# Estimates from a network trained on simulations (not first-principles results)

Cu3 Ga8 W2 [I-43d] was studied in ML-GGA-PBEsol, where its shear modulus equals 61 GPa.
Within ML-r2SCAN+rVV10, Ba4 Bi3 K1 Sr3 Te3 [P2_1/m] is found to have a shear modulus of 16 GPa.
Within ML-r2SCAN meta-GGA, Ba2 La1 O9 Ti3 [P-3c1] is found to have a shear modulus of 100 GPa.
Within ML-GGA-PBEsol, Pt5 Sc6 Tc1 [R-3m] is found to have a shear modulus of 51 GPa.